Machine-learning estimates, not calculations

Within ML-predicted r2SCAN+rVV10, an Ag(001)/antifluorite-structured Li₂O(110) stack (remark: this method failed a lab check: a work of adhesion's change between two substrates) is found to have an ideal work of separation of 0.81 J m⁻².